* KHgAuSnTe4 (C2), K and Au on each other's sites, charge: 0: ML-DFT-r2SCAN E_f (close antisite pair) 1.2 eV
* Zn₄SeSO₂ (C2/m), sulfur–oxygen anti-site defect pair, charge: 0: ML-DFT-r2SCAN E_f (close antisite pair) 0.2 eV
* Ti2Y4Ge5 (Ibam), Y and Ti on each other's sites, charge: 0: ML-DFT-r2SCAN E_f (close antisite pair) 1.7 eV
* Mg2VO3 (Immm), Mg and V on each other's sites, charge: 0: ML-r²SCAN+U E_f (close antisite pair) 0.1 eV
* HfTiNi₂B₈ (Pbam), hafnium–boron anti-site defect pair, charge: 0: ML-DFT-r2SCAN E_f (close antisite pair) 5.4 eV
* Ta₂NiB₂ (Immm), nickel–tantalum anti-site defect pair, charge: 0: ML-DFT-r2SCAN E_f (close antisite pair) 3.6 eV
* Ta₇VCu₁₂O₄ (R-3), copper–tantalum anti-site defect pair, charge: 0: ML-r²SCAN+rVV10 E_f (close antisite pair) 1.4 eV
* Y₂CoIr₃P₄ (P-4m2), cobalt–yttrium anti-site defect pair, charge: 0: ML-DFT-r2SCAN E_f (close antisite pair) 3.8 eV
* TlGdSb₂ (R-3m), gadolinium–thallium anti-site defect pair, charge: 0: ML-r²SCAN+rVV10 E_f (close antisite pair) 0.7 eV
* TeS (P1), sulfur–tellurium anti-site defect pair, charge: 0: ML-r²SCAN+rVV10 E_f (close antisite pair) 0.0 eV
* InPtTe₃ (P2₁/m), indium–platinum anti-site defect pair, charge: 0: ML-r²SCAN+rVV10 E_f (close antisite pair) 1.0 eV
* Ta4In (C2/m), Ta and In on each other's sites, charge: 0: ML-DFT-r2SCAN E_f (close antisite pair) 0.5 eV
* GdAlO₃ (Pnma), gadolinium–aluminum anti-site defect pair, charge: 0: ML-DFT-r2SCAN E_f (close antisite pair) 5.2 eV
* Ti3CrIr2 (Cmmm), Cr and Ir on each other's sites, charge: 0: ML-DFT-r2SCAN E_f (close antisite pair) 0.1 eV
* Sc₅Te₈ (R-3m), tellurium–scandium anti-site defect pair, charge: 0: ML-r²SCAN+rVV10 E_f (close antisite pair) 3.9 eV
* BaSi(PO₄)₂ (C2/m), barium–silicon anti-site defect pair, charge: 0: ML-DFT-r2SCAN E_f (close antisite pair) 8.1 eV
* Cu₂ZnPbS₄ (I-42m), copper–zinc anti-site defect pair, charge: 0: ML-DFT-r2SCAN E_f (close antisite pair) 0.0 eV
* Ag₂CdSiSeS₃ (Cm), silver–cadmium anti-site defect pair, charge: 0: ML-DFT-r2SCAN E_f (close antisite pair) 0.1 eV
* IrAs2 (P21/c), As and Ir on each other's sites, charge: 0: ML-DFT-r2SCAN E_f (close antisite pair) 5.2 eV
* FeRh4CuBi2 (P4/mmm), Cu and Fe on each other's sites, charge: 0: ML-DFT-r2SCAN E_f (close antisite pair) 0.0 eV
* V₁₀Cr₅Te₁₂ (I4/m), chromium–tellurium anti-site defect pair, charge: 0: ML-DFT-r2SCAN E_f (close antisite pair) 4.0 eV
* EuY₃ScVO₁₀ (Pna2₁), europium–vanadium anti-site defect pair, charge: 0: ML-DFT-r2SCAN E_f (close antisite pair) 2.6 eV
* La6IrO12 (R-3), Ir and La on each other's sites, charge: 0: ML-DFT-r2SCAN E_f (close antisite pair) 2.9 eV
* Hf4Ge3Si (P21/m), Ge and Si on each other's sites, charge: 0: ML-DFT-r2SCAN E_f (close antisite pair) 0.0 eV
* CaMgGe (P-62m), Mg and Ca on each other's sites, charge: 0: ML-DFT-r2SCAN E_f (close antisite pair) 1.5 eV
* ErCuW₂O₈ (P2/c), copper–erbium anti-site defect pair, charge: 0: ML-DFT-r2SCAN E_f (close antisite pair) 1.3 eV
* AgP₃Se₆ (C2), silver–selenium anti-site defect pair, charge: 0: ML-r²SCAN+rVV10 E_f (close antisite pair) 1.6 eV
* Mn₃In₃Ge₁₆Ru₆Rh₄ (P4/nmm), germanium–ruthenium anti-site defect pair, charge: 0: ML-DFT-r2SCAN E_f (close antisite pair) 1.9 eV
* La₂Mn₂O₃S₂ (I4/mmm), lanthanum–manganese anti-site defect pair, charge: 0: ML-DFT-r2SCAN E_f (close antisite pair) 2.9 eV
* BaTe₂ (Pnma), tellurium–barium anti-site defect pair, charge: 0: ML-r²SCAN+rVV10 E_f (close antisite pair) 3.3 eV
* YPdAs (Pnma), yttrium–palladium anti-site defect pair, charge: 0: ML-DFT-r2SCAN E_f (close antisite pair) 4.0 eV
* MnWN₂ (P6₃mc), tungsten–manganese anti-site defect pair, charge: 0: ML-DFT-r2SCAN E_f (close antisite pair) 3.7 eV